Estimates for ideal, clean interfaces

crystal; method; remark; result
Pm-3m ZrRu(100) on Pm-3m VRh3(110); ML-r²SCAN+rVV10; -; work of separation per unit area 5 J/m2
TmTl(110) (Pm-3m) grown on BaNb4O6(001) (P4/mmm); ML-r²SCAN+rVV10; -; work of separation per unit area 2.1 J/m2
P63/m Nb3Se4(10-10) on P63/mmc NiAs(10-11); ML-r²SCAN+rVV10; -; work of separation per unit area 1.6 J/m2
Cmcm Nb2B3(010) on Cmcm BaPdS2(010); ML-r²SCAN+rVV10; this method failed a lab check: work of separation; work of separation per unit area 2.3 J/m2
Al(111) (Fm-3m) grown on Ac(110) (Fm-3m); ML-r²SCAN+rVV10; -; work of separation per unit area 1.7 J/m2
Pd4S(001) (P-42_1c) grown on Ni(100) (Fm-3m); ML-r²SCAN+rVV10; -; work of separation per unit area 3.6 J/m2
LaNbO4(010) (C2/c) grown on ZrGeTe4(010) (Cmc2_1); ML-r²SCAN+rVV10; -; work of separation per unit area 0.3 J/m2
HfRu(110) (Pm-3m) grown on Mo2C(010) (Pbcn); ML-r²SCAN+rVV10; -; work of separation per unit area 4.4 J/m2
AuSn(0001) (P6_3/mmc) grown on Bi3Se4(0001) (R-3m); ML-r²SCAN+rVV10; -; work of separation per unit area 0.7 J/m2
PbI2(0001) (P6_3mc) [4H polytype] grown on Tb2O2Te(101) (I4/mmm); ML-r²SCAN+rVV10; -; work of separation per unit area 0.3 J/m2
Ga(010) deposited on TiO2(001) (anatase type); ML-r²SCAN+rVV10; this method failed a lab check: a work of adhesion's change between two substrates; interface separation energy 0.7 J/m2
Zr2Ni(110) (I4/mcm) grown on Sc3InN(111) (Pm-3m); ML-r²SCAN+rVV10; -; work of separation per unit area 3.4 J/m2
TbAs(100) (Fm-3m) grown on SrCaSi(001) (Pnma); ML-r²SCAN+rVV10; this method failed a lab check: work of separation; work of separation per unit area 1 J/m2
Sb2Te2Se(0001) (R-3m) grown on Cu2ZnSiS4(010) (Pmn2_1); ML-r²SCAN+rVV10; -; work of separation per unit area 0.3 J/m2
TiO2(100) (P4_2/mnm) grown on Bi2Te3(0001) (R-3m); ML-r²SCAN+rVV10; -; work of separation per unit area 0.2 J/m2
R-3 Mo3Te4(01-12) on I4/mmm Th2N2Te(101); ML-r²SCAN+rVV10; this method failed a lab check: work of separation; work of separation per unit area 0.6 J/m2
V2O5(001) (P2_1/m) grown on Sr3As4(010) (Fdd2); ML-r²SCAN+rVV10; -; work of separation per unit area 1.5 J/m2
CuTe(001) (Pmmn) grown on AgAlO2(11-20) (P6_3/mmc); ML-r²SCAN+rVV10; this method failed a lab check: work of separation; work of separation per unit area 0.4 J/m2
Fm-3m PtSn2(111) on Fm-3m YP(100); ML-r²SCAN+rVV10; -; work of separation per unit area 1 J/m2
RbTbSe2(10-14) (R-3m) grown on BaTiO3(210) (P4mm); ML-r²SCAN+rVV10; -; work of separation per unit area 1.2 J/m2
Im-3m Cs(110) on P-3m1 Co2AlSi2(0001); ML-r²SCAN+rVV10; -; work of separation per unit area 1.1 J/m2
FeCo(110) (Pm-3m) grown on MnF2(110) (P4_2/mnm); ML-r²SCAN+rVV10; this method failed a lab check: work of separation; work of separation per unit area 0.9 J/m2
ThN(100) (Fm-3m) grown on Hf2Si(101) (I4/mcm); ML-r²SCAN+rVV10; -; work of separation per unit area 2.3 J/m2
SrSn(010) (Cmcm) grown on Na2HgO2(001) (I4/mmm); ML-r²SCAN+rVV10; this method failed a lab check: work of separation; work of separation per unit area 0.7 J/m2
Pm-3m VRh3(100) on P42/nmc ZrO2(001); ML-r²SCAN+rVV10; this method failed a lab check: work of separation; work of separation per unit area 2.7 J/m2
I4/mcm CoSn2(100) on Fm-3m PrH2(110); ML-r²SCAN+rVV10; -; work of separation per unit area 1.4 J/m2
LuRh2(110) (Fd-3m) grown on LaSb5O12(10-14) (R-3m); ML-r²SCAN+rVV10; this method failed a lab check: work of separation; work of separation per unit area 3.6 J/m2
ZnSnP2(100) (I-42d) grown on RuS2(100) (Pa-3); ML-r²SCAN+rVV10; -; work of separation per unit area 1.3 J/m2
Au(111) deposited on orthorhombic perovskite-type LaGaO3(120); ML-r²SCAN+rVV10; this method failed a lab check: a work of adhesion's change between two substrates; interface separation energy 0.9 J/m2
Re(10-11) (P6_3/mmc) grown on ZrS3(001) (P2_1/m); ML-r²SCAN+rVV10; this method failed a lab check: work of separation; work of separation per unit area 2.4 J/m2
HfMo2(110) (Fd-3m) grown on La2Zr2O7(110) (Fd-3m); ML-r²SCAN+rVV10; this method failed a lab check: work of separation; work of separation per unit area 1.5 J/m2
AlB2(10-11) (P6/mmm) grown on V(100) (Im-3m); ML-r²SCAN+rVV10; -; work of separation per unit area 4.6 J/m2